Surrogate-model predictions

| Compound | System | Method | Result |
|---|---|---|---|
| ferroelectric orthorhombic HfO2 | S_O-Ta_Hf pair | estimated HSE06 | E_B (neutral) 0.48 eV |
| c-In2O3 | complex of Li at an interstitial site and Ti occupying one In site at nearest-neighbour separation | estimated HSE06 | binding energy (positive if they attract) (Ti_In(+1) + Li_i(+1) → Ti_In–Li_i(+2)) -0.24 eV |